RbMn3ZnRuF14 (Pmmn) by ML-HSE → high-frequency dielectric constant 2.47
SnBrF (Pnma, No. 62) by ML-rev-vdW-DF2 → predicted band gap Eg 2.76 eV